{"compound": "bilayer Cr2GeI2 (group 166)", "method": "ML-r²SCAN+rVV10", "remark": "this method failed a lab check", "work of adhesion (W_ad) [J/m^2]": 0.276}
{"compound": "bilayer BaSbSe2F", "method": "ML-r²SCAN+rVV10", "remark": "this method failed a lab check", "work of adhesion (W_ad) [J/m^2]": 0.332}
{"compound": "bilayer Mn3Te4", "method": "ML-r²SCAN+rVV10", "remark": "this method failed a lab check", "work of adhesion (W_ad) [J/m^2]": 0.505}
{"compound": "bilayer SiSb₂Te₄", "method": "ML-r²SCAN+rVV10", "remark": "this method failed a lab check", "work of adhesion (W_ad) [J/m^2]": 0.329}
{"compound": "bilayer ScSi₃", "method": "ML-r²SCAN+rVV10", "remark": "this method failed a lab check", "work of adhesion (W_ad) [J/m^2]": 0.402}
{"compound": "bilayer AlSiTe₃", "method": "ML-r²SCAN+rVV10", "remark": "this method failed a lab check", "work of adhesion (W_ad) [J/m^2]": 0.246}
{"compound": "bilayer Na₂Hf(OH)₆", "method": "ML-r²SCAN+rVV10", "remark": "this method failed a lab check", "work of adhesion (W_ad) [J/m^2]": 0.456}
{"compound": "bilayer FeBr₂", "method": "ML-r²SCAN+rVV10", "remark": "this method failed a lab check", "work of adhesion (W_ad) [J/m^2]": 0.214}
{"compound": "bilayer MgPTe₃", "method": "ML-r²SCAN+rVV10", "remark": "this method failed a lab check", "work of adhesion (W_ad) [J/m^2]": 0.247}
{"compound": "bilayer LiSeH", "method": "ML-r²SCAN+rVV10", "remark": "this method failed a lab check", "work of adhesion (W_ad) [J/m^2]": 0.218}
{"compound": "bilayer TaCl4", "method": "ML-r²SCAN+rVV10", "remark": "this method failed a lab check", "work of adhesion (W_ad) [J/m^2]": 0.208}
{"compound": "bilayer TaGaGe2", "method": "ML-r²SCAN+rVV10", "remark": "this method failed a lab check", "work of adhesion (W_ad) [J/m^2]": 0.415}
{"compound": "bilayer SnAs", "method": "ML-r²SCAN+rVV10", "remark": "this method failed a lab check", "work of adhesion (W_ad) [J/m^2]": 0.356}
{"compound": "bilayer TaRuTe4", "method": "ML-r²SCAN+rVV10", "remark": "this method failed a lab check", "work of adhesion (W_ad) [J/m^2]": 0.365}
{"compound": "bilayer HfSe₃", "method": "ML-r²SCAN+rVV10", "remark": "this method failed a lab check", "work of adhesion (W_ad) [J/m^2]": 0.339}
{"compound": "bilayer Cr₃Te₄", "method": "ML-r²SCAN+rVV10", "remark": "this method failed a lab check", "work of adhesion (W_ad) [J/m^2]": 0.390}
{"compound": "bilayer Sb2SeS2", "method": "ML-r²SCAN+rVV10", "remark": "this method failed a lab check", "work of adhesion (W_ad) [J/m^2]": 0.287}
{"compound": "bilayer AgI", "method": "ML-r²SCAN+rVV10", "remark": "this method failed a lab check", "work of adhesion (W_ad) [J/m^2]": 0.240}
{"compound": "bilayer Hf₂PdS₆", "method": "ML-r²SCAN+rVV10", "remark": "this method failed a lab check", "work of adhesion (W_ad) [J/m^2]": 0.297}
{"compound": "bilayer VFeSe₂", "method": "ML-r²SCAN+rVV10", "remark": "this method failed a lab check", "work of adhesion (W_ad) [J/m^2]": 0.341}
{"compound": "bilayer Sr₂N", "method": "ML-r²SCAN+rVV10", "remark": "this method failed a lab check", "work of adhesion (W_ad) [J/m^2]": 0.469}
{"compound": "bilayer CdPSe₃", "method": "ML-r²SCAN+rVV10", "remark": "this method failed a lab check", "work of adhesion (W_ad) [J/m^2]": 0.249}
{"compound": "bilayer Sn₅S₂I₆", "method": "ML-r²SCAN+rVV10", "remark": "this method failed a lab check", "work of adhesion (W_ad) [J/m^2]": 0.233}
{"compound": "bilayer As₂SeGe₂", "method": "ML-r²SCAN+rVV10", "remark": "this method failed a lab check", "work of adhesion (W_ad) [J/m^2]": 0.316}
{"compound": "bilayer ThNbS4", "method": "ML-r²SCAN+rVV10", "remark": "this method failed a lab check", "work of adhesion (W_ad) [J/m^2]": 0.293}
{"compound": "bilayer RbTlBr₄", "method": "ML-r²SCAN+rVV10", "remark": "this method failed a lab check", "work of adhesion (W_ad) [J/m^2]": 0.224}
{"compound": "bilayer Bi₃Se₄", "method": "ML-r²SCAN+rVV10", "remark": "this method failed a lab check", "work of adhesion (W_ad) [J/m^2]": 0.315}
{"compound": "bilayer TaS", "method": "ML-r²SCAN+rVV10", "remark": "this method failed a lab check", "work of adhesion (W_ad) [J/m^2]": 0.539}
{"compound": "bilayer Pt2TlS3", "method": "ML-r²SCAN+rVV10", "remark": "this method failed a lab check", "work of adhesion (W_ad) [J/m^2]": 0.486}
{"compound": "bilayer Bi₂Se₃", "method": "ML-r²SCAN+rVV10", "remark": "this method failed a lab check", "work of adhesion (W_ad) [J/m^2]": 0.287}
{"compound": "bilayer LuOBr", "method": "ML-r²SCAN+rVV10", "remark": "this method failed a lab check", "work of adhesion (W_ad) [J/m^2]": 0.272}
{"compound": "bilayer Sr2Al2Se5", "method": "ML-r²SCAN+rVV10", "remark": "this method failed a lab check", "work of adhesion (W_ad) [J/m^2]": 0.270}